Estimated by a model fitted to DFT

At the ML-estimated r2SCAN+rVV10 level, trigonal HfSe2(0001) covered by cubic NdB6(111) (remark: this method failed a lab check: work of separation) shows an ideal work of separation (W_sep) of 0.46 J m-2.